At the ML-DFT-r2SCAN level, B2HoRh2S [I4/mmm, tetragonal] shows a bulk modulus B of 170 GPa.

At the ML-r2SCAN+rVV10 level, P2_13 RhSi(110) grown on P-1 Mg2V2O7(001) (remark: this method failed a lab check) shows a W_sep of 0.87 J m-2.

According to ML-r2SCAN with HSE06's shift, a-Se-Ge-Si (44 at.% Ge and 11 at.% Si, balance Se) (remark: a learned potential made the glass; this method failed a lab check) has an estimated Tauc bandgap Eg of 0.86 eV.

At the ML-r2SCAN+rVV10 level, amorphous boron silicon phosphorus oxide (B0.66Si0.29P0.05O1.695) (remark: a learned potential made the glass) shows a density of 2.05 g/cm3.

According to ML-r2SCAN with HSE06's shift, a-S-Ge-Si (31 at.% Ge and 25 at.% Si, balance S) (remark: a learned potential made the glass; this method failed a lab check) has an estimated Tauc bandgap Eg of 1.22 eV.

According to ML-r2SCAN+rVV10, BaCaF7Rh [P2/c, monoclinic] has a bulk modulus B of 65 GPa.

According to ML-r2SCAN+rVV10, Fe(110)/N-terminated Ta2N(−12−11) (ε-Fe2N type) (remark: this method failed a lab check) has a W_sep of 3.83 J m-2.

According to ML-r2SCAN+rVV10 with HSE06 band edges, Fe_{Sb} in chalcopyrite MgSb2Sn (growth conditions most conducive to defect formation) (remark: further charges may be stable) has a defect formation energy at mid-gap of 2.34 eV.

At the ML-DFT-r2SCAN level, a (015)-oriented surface of SiSn4 [Imma, orthorhombic] shows a work function φ of 4.44 eV.

According to ML-r2SCAN+rVV10, Bi18KLa4Ti12 [C2/m, monoclinic] has an estimated VBM–CBM gap of 0.00 eV.

According to ML-r2SCAN+rVV10, Sr2CuTe2F2 [P-4m2] has an enthalpy of formation of -2.40 eV/atom.

At the ML-r2SCAN+rVV10 with HSE06 band edges level, Fd-3m ZnGa2O4(110) covered by Pnna SnWO4(010) shows a band offset VBM(SnWO4) − VBM(ZnGa2O4) of 2.34 eV.